Estimates from a network trained on simulations for materials that may not exist (not first-principles results)

- Na6SnBr8 [Fm-3m]: ML-r²SCAN+rVV10 hole mass 2.29 m_e
- Rb<sub>2</sub>SbBr<sub>5</sub> [I4mm, No. 107]: ML-r²SCAN+U+rVV10 hole mass 1.89 m_e
- NaSr<sub>3</sub>NbO<sub>6</sub> [R-3c, No. 167]: ML-r2SCAN hole mass 4.7 m_e
- MgSe<sub>2</sub>O<sub>5</sub> (magnesium diselenite) [Pbcn, No. 60]: ML-r2SCAN hole mass 1.29 m_e